Predictions of a model fitted to DFT (not first-principles results).

Formula; Symmetry; Theory; Result
ordered BeSn0.5Ge0.5P2; I-4, No. 82; ML-r2SCAN, quasi-harmonic to first order; mean linear thermal expansion coefficient at 300 K from r2SCAN 5.4 ppm/K
Fe2O; Cmcm, No. 63; ML-r2SCAN, quasi-harmonic to first order; mean linear thermal expansion coefficient at 300 K from r2SCAN 11.8 ppm/K
BaMgTe2; P2_13, No. 198; ML-r2SCAN+rVV10; direction-averaged coefficient of linear thermal expansion (CLTE) at 300 K 16.8 ppm/K
GaLa; Cmcm, No. 63; ML-r²SCAN; direction-averaged coefficient of linear thermal expansion (CLTE) at 300 K 12.5 ppm/K
HfZrN; Cmmm; ML-r2SCAN, quasi-harmonic to first order; mean linear thermal expansion coefficient at 300 K from r2SCAN 5.9 ppm/K
La4PdSn3; Pmm2, No. 25; ML-r2SCAN, quasi-harmonic to first order; mean linear thermal expansion coefficient at 300 K from r2SCAN 11.7 ppm/K
AlO6SSc; P312, No. 149; ML-r2SCAN, quasi-harmonic to first order; mean linear thermal expansion coefficient at 300 K from r2SCAN 5.5 ppm/K
Ba3S4Sc6Se8; Cmcm, No. 63; ML-r2SCAN+rVV10; direction-averaged coefficient of linear thermal expansion (CLTE) at 300 K 12.4 ppm/K
Lu3AlPd4O14; F-43m; ML-r2SCAN, quasi-harmonic to first order; mean linear thermal expansion coefficient at 300 K from r2SCAN 7.0 ppm/K
fluorite CaF2; -; ML-r²SCAN; direction-averaged coefficient of linear thermal expansion (CLTE) at 300 K 18.4 ppm/K
Al3Cd3Mn2; Immm, No. 71; ML-r2SCAN, quasi-harmonic to first order; mean linear thermal expansion coefficient at 300 K from r2SCAN 18.4 ppm/K
Dy2InNi5Ti5; C2/m, No. 12; ML-r2SCAN, quasi-harmonic to first order; mean linear thermal expansion coefficient at 300 K from r2SCAN 9.9 ppm/K